Surrogate-model predictions

{"compound": "α-quartz SiO2", "space_group": "P3221", "system": "vacancy of Si next to interstitial Fe", "method": "surrogate HSE", "E_bind for (V_{Si}-Fe_{i})^+ from V_{Si}^0 + Fe_{i}^+ (> 0 is attractive) [eV]": 3.98}
{"compound": "ordered Hf0.5Zr0.5O2", "space_group": "Pc, monoclinic", "system": "pair made of Hf-site Al and O-site Te, ordered alloy phase", "method": "ML-estimated HSE", "E_bind for E_F = E_v + E_g/2 (> 0 is attractive) [eV]": 1.31}
{"compound": "beta-Si3N4", "space_group": "P63/m", "system": "Ba on Si's site next to Ga on Si's site", "method": "ML-estimated HSE", "E_bind for (Ba_{Si}-Ga_{Si})^- from Ba_{Si}^0 + Ga_{Si}^- (> 0 is attractive) [eV]": 0.39}
{"compound": "cubic scandia", "space_group": "Ia-3, cubic", "system": "pair made of Sc-site Mg and a Li interstitial defect", "method": "surrogate HSE", "E_bind for neutral defects (> 0 is attractive) [eV]": 5.38}
{"compound": "wurtzite gallium(III) nitride", "system": "pair made of Ga-site Fe and Ga-site Mo", "method": "ML-HSE", "E_bind for (Fe_{Ga}-Mo_{Ga})^+ from Fe_{Ga}^0 + Mo_{Ga}^+ (> 0 is attractive) [eV]": 0.18}
{"compound": "cubic boron nitride", "system": "pair made of the B vacancy and a K interstitial defect", "method": "surrogate HSE", "E_bind for (V_{B}-K_{i})^2- from V_{B}^3- + K_{i}^+ (> 0 is attractive) [eV]": 4.79}
{"compound": "monoclinic hafnia", "space_group": "P2_1/c, monoclinic", "system": "pair made of O-site As and Hf-site Re", "method": "ML-HSE", "E_bind for (As_{O}-Re_{Hf})^8+ from As_{O}^5+ + Re_{Hf}^3+ (> 0 is attractive) [eV]": -2.22}
{"compound": "alpha-aluminum oxide", "system": "pair made of O-site S and a Co interstitial defect", "method": "ML-HSE", "E_bind for E_F = E_v + E_g/2 (> 0 is attractive) [eV]": 0.32}
{"compound": "C", "space_group": "Fd-3m", "system": "S on C's site next to interstitial Cl", "method": "ML-predicted HSE", "E_bind for (S_{C}-Cl_{i})^0 from S_{C}^0 + Cl_{i}^0 (> 0 is attractive) [eV]": 2.31}
{"compound": "germanium-I", "system": "pair made of a substitutional Al impurity and a Na interstitial defect", "method": "ML-HSE", "E_bind for (Al_{Ge}-Na_{i})^0 from Al_{Ge}^- + Na_{i}^+ (> 0 is attractive) [eV]": 0.38}
{"compound": "diamond cubic silicon", "system": "pair made of a substitutional Ag impurity and a Li interstitial defect", "method": "estimated HSE", "E_bind for (Ag_{Si}-Li_{i})^0 from Ag_{Si}^- + Li_{i}^+ (> 0 is attractive) [eV]": 0.85}
{"compound": "zinc blende gallium(III) phosphide", "system": "pair made of Ga-site Ti and a F interstitial defect", "method": "ML-HSE", "E_bind for E_F = E_v + E_g/2 (> 0 is attractive) [eV]": 0.71}
{"compound": "rutile (titania)", "system": "pair made of O-site As and a F interstitial defect", "method": "estimated HSE", "E_bind for (As_{O}-F_{i})^2- from As_{O}^- + F_{i}^- (> 0 is attractive) [eV]": 0.12}
{"compound": "2H-WSe2", "space_group": "P63/mmc", "system": "Mg on W's site next to Sc on W's site", "method": "estimated HSE", "E_bind for (Mg_{W}-Sc_{W})^3- from Mg_{W}^2- + Sc_{W}^- (> 0 is attractive) [eV]": -0.38}
{"compound": "InGaZnO4", "space_group": "P2/m", "system": "Be on Zn's site next to interstitial H, an ordered alloy", "method": "estimated HSE", "E_bind for p-type limit, E_F = E_v (> 0 is attractive) [eV]": 0.05}
{"compound": "bixbyite indium(III) oxide", "space_group": "Ia-3, cubic", "system": "pair made of In-site B and In-site Hf", "method": "ML-HSE", "E_bind for neutral defects (> 0 is attractive) [eV]": 0.18}
{"compound": "c-boron arsenide", "system": "pair made of B-site In and a Na interstitial defect", "method": "surrogate HSE", "E_bind for p-type limit, E_F = E_v (> 0 is attractive) [eV]": 0.24}
{"compound": "cubic gallium(III) arsenide", "system": "pair made of Ga-site Ca and a Na interstitial defect", "method": "ML-HSE", "E_bind for neutral defects (> 0 is attractive) [eV]": 1.79}
{"compound": "rock salt magnesia", "system": "pair made of Mg-site Ca and Mg-site Ge", "method": "surrogate HSE", "E_bind for n-type limit, E_F = E_c (> 0 is attractive) [eV]": 0.25}
{"compound": "4H-SiC", "space_group": "P63mc", "system": "B on Si's site next to Cu on Si's site", "method": "ML-predicted HSE", "E_bind for (B_{Si}-Cu_{Si})^3- from B_{Si}^- + Cu_{Si}^2- (> 0 is attractive) [eV]": -0.57}
{"compound": "hexagonal lanthana", "system": "pair made of La-site Zn and a H interstitial defect", "method": "ML-predicted HSE", "E_bind for (Zn_{La}-H_{i})^2- from Zn_{La}^- + H_{i}^- (> 0 is attractive) [eV]": 0.31}
{"compound": "monoclinic gallium(III) oxide", "system": "pair made of Ga-site La and O-site N", "method": "ML-HSE", "E_bind for (La_{Ga}-N_{O})^2+ from La_{Ga}^0 + N_{O}^2+ (> 0 is attractive) [eV]": -0.07}
{"compound": "wurtzite aluminum nitride", "space_group": "P6_3mc, hexagonal", "system": "pair made of Al-site Ca and N-site Cl", "method": "estimated HSE", "E_bind for n-type limit, E_F = E_c (> 0 is attractive) [eV]": 0.46}
{"compound": "CuAu-I ordered In0.5Ga0.5As", "system": "pair made of In-site Ge and In-site Zr, ordered alloy phase", "method": "ML-predicted HSE", "E_bind for (Ge_{In}-Zr_{In})^2+ from Ge_{In}^+ + Zr_{In}^+ (> 0 is attractive) [eV]": -0.28}
{"compound": "cubic yttria", "space_group": "Ia-3, cubic", "system": "pair made of Y-site Al and Y-site Sn", "method": "estimated HSE", "E_bind for neutral defects (> 0 is attractive) [eV]": 0.38}
{"compound": "fluorite calcium fluoride", "system": "pair made of the F vacancy and a Be interstitial defect", "method": "ML-estimated HSE", "E_bind for n-type limit, E_F = E_c (> 0 is attractive) [eV]": 0.51}
{"compound": "monoclinic ZrO2", "space_group": "P21/c", "system": "Ta on Zr's site next to W on Zr's site", "method": "ML-predicted HSE", "E_bind for (Ta_{Zr}-W_{Zr})^2- from Ta_{Zr}^0 + W_{Zr}^- + e⁻ (> 0 is attractive) [eV]": 0.15}
{"compound": "wurtzite zinc(II) oxide", "space_group": "P6_3mc, hexagonal", "system": "pair made of Zn-site Cu and O on the Zn site", "method": "estimated HSE", "E_bind for neutral defects (> 0 is attractive) [eV]": 0.57}
{"compound": "tungstenite (tungsten disulphide)", "space_group": "P6_3/mmc, hexagonal", "system": "pair made of W-site Ge and W-site Sb", "method": "estimated HSE", "E_bind for (Ge_{W}-Sb_{W})^3- from Ge_{W}^2- + Sb_{W}^- (> 0 is attractive) [eV]": -0.96}
{"compound": "sphalerite (zinc sulphide)", "system": "pair made of S-site C and a Zn interstitial", "method": "surrogate HSE", "E_bind for (C_{S}-Zn_{i})^2+ from C_{S}^0 + Zn_{i}^2+ (> 0 is attractive) [eV]": 0.97}